(100)-oriented BaNi3O4 surface (Pbca, No. 61); an ML model of the study of adsorption in HSE06+D4 (starting from r2SCAN+rVV10's structures); energy of adsorption of oxygen from D4-corrected HSE06 1.81 eV
VCr3 (P4/mmm, No. 123); ML-r²SCAN; plasma frequency ω_p 4.75 eV
CsCl-type ScAu, interstitial Sc (Sc_i) diffusion, path: the easiest; ML-r2SCAN on a learned potential's paths; E_mig 0.41 eV
C14Li15I2HgN3 (P-1, No. 2); ML-r2SCAN+rVV10; electron effective mass 0.94 m0
LaMnN3 (P-1), neutral N vacancy, N-rich; ML-r²SCAN; E_f 0.66 eV
amorphous Ti64Ge22Al14 oxide; ML-r2SCAN+rVV10 (remark: a learned potential made the glass); Young's modulus (Y) 109 GPa
film of a-Y0.7Nb0.3O1.8 on GaP; ML-r2SCAN with hybrid band edges (remark: a learned potential made the glass; this method failed a lab check); ΔE_c (insulator relative to the semiconductor) 0.80 eV
SrLa2Pd3S4 (I-42d); ML-r2SCANh (remark: without LO-TO splitting); highest-frequency Γ mode without LO–TO splitting 316 1/cm
ordered GaAs0.5P0.5 (R3m, No. 160), Cu replacing Ga (CuGa), in the growth that favours it most; ML-r2SCAN with HSE06 band edges (remark: further charges may be stable); energy of defect formation with the Fermi level at the gap centre 0.66 eV
Mg4Pd5Ni (P4/mmm, No. 123); ML-r²SCAN; plasma frequency ω_p 4.84 eV
Bi4Ti3O12 (bismuth titanate) (Aea2, No. 41), (100) surface plane; ML-r2SCAN+rVV10; surface energy per unit area 1.11 J/m^2
Mg2Zr3Ru3 (P6_3/mcm, No. 193); ML-r²SCAN; plasma frequency ω_p 2.76 eV
TiSi-terminated Ti5Si3(0001) (Mn5Si3 structure) covered by AgMg(110); ML-r2SCAN+rVV10 (remark: this method failed a lab check); work of interfacial separation per unit area 2.14 J/m^2
VRh3Zn2 (Cmmm, No. 65); ML-r2SCAN+rVV10, from the Fermi surface; average Drude plasma frequency 2.53 eV
In0.125Al0.25Ga0.625Sb/AlxGa1−xSb (x = 0.125) on a (001) GaSb substrate; ML-HSE06+SOC (remark: this method failed a lab check); ΔE_c (second layer relative to the first layer) -0.11 eV
P63/mmc Ti(0001) on F-43m AlP(110); ML-r2SCAN+rVV10 (remark: this method failed a lab check); interface separation energy 2.95 J/m^2